Sr5Hf9Zr6Sc3Ti2 (Cmcm) was studied in ML-r²SCAN, where its formation energy per atom equals 0.08 eV atom⁻¹. cubic Ca₄Pd₇Au₆ (Im3̄m) was studied in ML-r²SCAN, where its formation energy per atom equals -0.65 eV atom⁻¹. Within ML-HSE, La10Ti2O19 (Cmc21) is found to have a formation energy per atom of -3.54 eV atom⁻¹. cubic Te₄S₅ (Pa3̄) was studied in ML-r²SCAN+rVV10, where its formation energy per atom equals 0.11 eV atom⁻¹. FrBaNbSe4 (P21/m) was studied in ML-r²SCAN+rVV10, where its formation energy per atom equals -1.53 eV atom⁻¹. triclinic MgIn₄B₂W₂O₁₉ (P1̄) was studied in ML-r²SCAN+U, where its formation energy per atom equals -1.99 eV atom⁻¹. Within ML-r²SCAN+rVV10, hexagonal AgIn₂Br₃ (P6₃/mmc) is found to have a formation energy per atom of -0.59 eV atom⁻¹. Within ML-r²SCAN, orthorhombic IrPd₃Sb₂ (Ibam) is found to have a formation energy per atom of -0.31 eV atom⁻¹.